Output of a DFT surrogate for materials that may not exist:

Q: What does ML-r2SCAN give for Cs2LiAs in Cmcm?
A: The r2SCAN gap without the coupling is 1.18 eV.

Q: What does ML-r2SCAN give for ThCaAs2S8 in P42/mbc?
A: The r2SCAN gap without the coupling is 2.10 eV.

Task: estimate the ML-r2SCAN result for Hf3H5N5O in P21/c.
Answer: r2SCAN gap without the coupling 2.79 eV

Task: estimate the ML-r2SCAN result for ScAuMgO3 in R-3m.
Answer: r2SCAN gap without the coupling 2.42 eV

Q: What does ML-r2SCAN give for GeSe (germanium selenide) in Fddd?
A: The r2SCAN gap without the coupling is 0.55 eV.

Q: What does ML-r2SCAN give for Ba2Ca7B2O20 in P-1?
A: The r2SCAN gap without the coupling is 3.68 eV.

Task: estimate the ML-r2SCAN result for Hf3Rb4S8 in R-3m.
Answer: r2SCAN gap without the coupling 1.64 eV

Task: estimate the ML-r2SCAN result for Ba(HF2)2 in Fddd.
Answer: r2SCAN gap without the coupling 8.09 eV

Q: What does ML-r2SCAN give for Ni3HfTi2O9 in P-3m1?
A: The r2SCAN gap without the coupling is 2.29 eV.

Task: estimate the ML-r2SCAN result for V5Al3La2O20 in I41/amd.
Answer: r2SCAN gap without the coupling 3.26 eV

Task: estimate the ML-r2SCAN result for BSF in P4/nmm.
Answer: r2SCAN gap without the coupling 3.32 eV

Q: What does ML-r2SCAN give for Bi3YBaO7 in Cmm2?
A: The r2SCAN gap without the coupling is 1.90 eV.

Q: What does ML-r2SCAN give for Hg6As3Cl2F in Pmma?
A: The r2SCAN gap without the coupling is 0.82 eV.

Q: What does ML-r2SCAN give for ZnInAlSe3S in P1?
A: The r2SCAN gap without the coupling is 2.21 eV.

Q: What does ML-r2SCAN give for MoNiCa2O6 in P21/c?
A: The r2SCAN gap without the coupling is 2.03 eV.

Task: estimate the ML-r2SCAN result for Ti8Ca7BaN16 in R3m.
Answer: r2SCAN gap without the coupling 0.77 eV